Approximate values from a learned model (not first-principles results)

P-62m TaN(10-10) on R-3m SrCN2(01-12); ML-r2SCAN+rVV10 with HSE06 band edges (remark: this method failed a lab check); electron Schottky barrier: 1.53 eV